{"compound": "AmBrI", "space_group": "Pnma, no. 62", "method": "ML-r2SCAN+rVV10 shifted to the HSE06 gap", "long-wavelength Δn": 0.050}
{"compound": "BaCr5La5O18Ti", "space_group": "P3, no. 143", "method": "ML-r2SCAN+U shifted to the HSE06 gap", "long-wavelength Δn": 0.0233}